Estimated by a model fitted to DFT

* diamond cubic Si (Fd-3m), Mg on Si's site next to Se on Si's site: ML-hybrid DFT (HSE06) binding energy (positive if they attract) (Fermi level at the valence band's top) 1.63 eV
* α-quartz SiO2 (P3221), Se on O's site next to Zn on Si's site: surrogate hybrid DFT (HSE06) (remark: shallow levels aren't counted) transition level above valence band (+2/+1) 1.45 eV